Surrogate-model predictions

According to surrogate r2SCAN+rVV10, the aluminum(100) [Fm-3m]/Zr3Si(100) [P4_2/n] interface has a work of separation W_sep of 3.17 J/m^2.
According to surrogate r2SCAN+rVV10, P63/mmc Hf(0001) on Pm-3m SrHg(100) has a work of separation W_sep of 2.44 J/m^2.
At the surrogate r2SCAN+rVV10 level, the SrSn(010) [Cmcm]/lithium phosphate (100) [Pnma] interface (remark: this method failed a lab check: work of separation) shows a work of separation W_sep of 0.74 J/m^2.
At the surrogate r2SCAN+rVV10 level, the gadolinium oxide (110) [Ia-3]/ceria(110) [Fm-3m] interface shows a work of separation W_sep of 2.43 J/m^2.
According to surrogate r2SCAN+rVV10, barium(110) on top of molybdenum dioxide (−101) (tugarinovite type) (remark: this method has passed no lab check, and failed one on pairs that react) has a work of separation W_sep of 2.21 J/m^2.
According to surrogate r2SCAN+rVV10, the cobalt(111) [Fm-3m]/Ru2Si(010) [Pnma] interface has a work of separation W_sep of 4.49 J/m^2.
According to surrogate r2SCAN+rVV10, P-62m TaN(10-11) on Pmmm KAuO2(001) (remark: this method failed a lab check: work of separation) has a work of separation W_sep of 0.39 J/m^2.
According to surrogate r2SCAN+rVV10, the potassium magnesium hydride (100) [Pm-3m]/calcium cyanamide (11-20) [R-3m] interface has a work of separation W_sep of 0.39 J/m^2.
At the surrogate r2SCAN+rVV10 level, the AlInP2(100) [P-4m2] [zincblende (110)]/BaPdS2(010) [Cmcm] interface shows a work of separation W_sep of 0.74 J/m^2.
According to surrogate r2SCAN+rVV10, the Gd2BiO2(101) [I4/mmm]/beryllium(10-11) [P6_3/mmc] interface has a work of separation W_sep of 1.44 J/m^2.
At the surrogate r2SCAN+rVV10 level, Cmcm YGe(001) on R-3m RbNdS2(0001) (remark: this method failed a lab check: work of separation) shows a work of separation W_sep of 0.24 J/m^2.
At the surrogate r2SCAN+rVV10 level, the Zr5Si3(10-11) [P6_3/mcm]/ruthenium diboride (100) [Pmmn] interface shows a work of separation W_sep of 4.24 J/m^2.